1. junction between MgSSe (6.25% Se) and GeSn (12.5% Sn), pseudomorphic on Zn<sub>0.625</sub>Cd<sub>0.375</sub>Se(001): ML-HSE06 + spin-orbit coupling (remark: this method failed a lab check) hole barrier from the first layer into the second -2.4 eV